| formula | symmetry | functional | imaginary dielectric function ε$_{2}$ (interband only) at 1.25 eV |
|---|---|---|---|
| Eu2CdAs2 | Cmc21 | ML-r2SCAN+rVV10 | 5.12 |
| Ba$_{7}$Ge$_{2}$MgPd$_{4}$Si$_{2}$ | P$\bar{4}$m2, #115 | ML-r²SCAN | 16.7 |
| BCd$_{2}$Ni$_{3}$Pt$_{15}$ | P$\bar{3}$m1, #164 | ML-r²SCAN | 41.3 |
| Sr2CaAu8In | R-3m | ML-r²SCAN | 28.3 |